formula	space group	method	result
Y2Hf3Ge	Pmmm	ML-DFT-r2SCAN	predicted electronic band gap 0.00 eV
Cu8SnSb4Te7Se4	C2/m	ML-r2SCAN+rVV10	ΔH_f -0.12 eV per atom
CaInBi2	P4/mmm	ML-r2SCAN+rVV10	predicted electronic band gap 0.00 eV
HfTe7N8	Fm-3m	ML-DFT-r2SCAN	room-temperature resistivity 62 uOhm cm